Estimated by a model fitted to DFT

The nearest-neighbour configuration of Sr occupying one Mo site and the F interstitial in bulk 2H-MoS2 was studied in surrogate HSE06, where its binding energy associated with Sr_Mo(0) + F_i(-1) + h⁺ → Sr_Mo–F_i(0) equals 1.24 eV.
Within ML-HSE06, Sb on C's site next to interstitial H in 3C-SiC is found to have a charge-neutral pair binding energy of 1.83 eV.
Within estimated HSE06, La in place of one Al atom next to an extra, interstitial Mn atom in w-AlN is found to have a binding energy associated with La_Al(0) + Mn_i(+2) → La_Al–Mn_i(+2) of 0.43 eV.
Sr replacing a Ti atom next to an O_i interstitial in anatase TiO2 (space group I41/amd) was studied in ML-estimated HSE06, where its energy released by the reaction Sr_Ti(0) + O_i(+2) → Sr_Ti–O_i(+2) equals 0.88 eV.
The N_O-Si_O pair in Hf0.5Zr0.5O2 in hafnia's polar orthorhombic form, with Hf and Zr in alternate (001) planes was studied in surrogate HSE06, where its binding energy (positive if they attract) (N_O(-1) + Si_O(0) → N_O–Si_O(-1)) equals 1.07 eV.
Within surrogate HSE06, the nearest-neighbour configuration of F substituting for O and interstitial Cl in θ-Al2O3 (space group C2/m) is found to have a binding energy (positive if they attract) (Fermi level at the conduction band's bottom) of 0.91 eV.
The Ca_Zr-N_i complex in monoclinic ZrO2 (space group P21/c) was studied in ML-HSE06, where its binding energy (positive if they attract) (Ca_Zr(-2) + N_i(+2) → Ca_Zr–N_i(0)) equals 1.47 eV.
N on P's site next to interstitial K in zinc-blende GaP was studied in surrogate HSE06, where its binding energy of the complex formed via N_P(0) + K_i(+1) → N_P–K_i(+1) equals 0.03 eV.